Surrogate-model predictions

## Pna21 ZnGeN2(010) on C2/m As2Te3(001)
estimated r2SCAN+rVV10 results
W_sep: 0.6 J m-2

## Pm-3m TiIr3(110) on Immm V3B4(001)
estimated r2SCAN+rVV10 results
W_sep: 5.32 J m-2

## film of Pa-3 ZnSe2(100) on Cmce P(010)
estimated r2SCAN+rVV10 results
W_sep: 0.29 J m-2

## Fm-3m Au(110) on R-3 BaSnF6(11-20)
estimated r2SCAN+rVV10 results
remark: this method failed a lab check: work of separation
W_sep: 0.42 J m-2

## film of I4/mcm Co2B(110) on I41/amd CaCrO4(100)
estimated r2SCAN+rVV10 results
remark: this method failed a lab check: work of separation
W_sep: 1.9 J m-2

## Fm-3m HoAs(100) on P4/mmm MnPt(101)
estimated r2SCAN+rVV10 results
W_sep: 2.18 J m-2

## film of R3m NiS(02-21) on I4/mcm Hf2Si(001)
estimated r2SCAN+rVV10 results
W_sep: 4.24 J m-2

## Fm-3m Pd(111) on F-43m InSb(110)
estimated r2SCAN+rVV10 results
remark: this method failed a lab check: work of separation
W_sep: 2.27 J m-2

## film of R-3m Bi4Se3(0001) on Fd-3m TiW(100) [bcc (100)]
estimated r2SCAN+rVV10 results
W_sep: 3.04 J m-2

## film of Pm-3m PrHg(110) on Pm-3m ZrRh3(110)
estimated r2SCAN+rVV10 results
W_sep: 3.78 J m-2

## film of Cmcm ScSi(010) on Fm-3m SrS(100)
estimated r2SCAN+rVV10 results
remark: this method failed a lab check: work of separation
W_sep: 0.61 J m-2

## film of P63/mcm Zr5Ge3(10-10) on Fm-3m Al(111)
estimated r2SCAN+rVV10 results
W_sep: 3.17 J m-2

## Pm-3m RbCaF3(110) on F-43m GaAs(110)
estimated r2SCAN+rVV10 results
W_sep: 0.67 J m-2

## Pm-3m YAg(110) on I4/mmm TiGa3(001)
estimated r2SCAN+rVV10 results
W_sep: 2.51 J m-2

## P-31m Ta2N(0001) on Fm-3m ZrB12(111)
estimated r2SCAN+rVV10 results
W_sep: 8.8 J m-2

## Pnma YCuS2(100) on Fdd2 Ba3P4(110)
estimated r2SCAN+rVV10 results
W_sep: 0.93 J m-2

## film of Fm-3m ThN(110) on Pnma YAlO3(100)
estimated r2SCAN+rVV10 results
remark: this method failed a lab check: work of separation
W_sep: 2.32 J m-2

## P-3m1 Sb2Te(0001) on R-3m KSmS2(0001)
estimated r2SCAN+rVV10 results
remark: this method failed a lab check: work of separation
W_sep: 0.21 J m-2

## Bi(0001) on C-ended Ti3AlC(001) (antiperovskite structure)
estimated r2SCAN+rVV10 results
remark: this method has passed no lab check, and failed one on pairs that react
W_sep: 1.59 J m-2

## film of P4/nmm ZrSiS(001) on P63/mmc Cd(0001)
estimated r2SCAN+rVV10 results
W_sep: 0.58 J m-2

## film of Pmmn Cu3Al(001) on P4/nmm PrOCl(001)
estimated r2SCAN+rVV10 results
remark: this method failed a lab check: work of separation
W_sep: 0.46 J m-2

## Fm-3m LaSb(100) on Fm-3m HfN(100)
estimated r2SCAN+rVV10 results
W_sep: 1.42 J m-2

## Ca(111) on tugarinovite-type MoO2(010)
estimated r2SCAN+rVV10 results
remark: this method has passed no lab check, and failed one on pairs that react
W_sep: 3.16 J m-2

## Pm-3m MgAu(111) on Fm-3m Ag(111)
estimated r2SCAN+rVV10 results
W_sep: 2 J m-2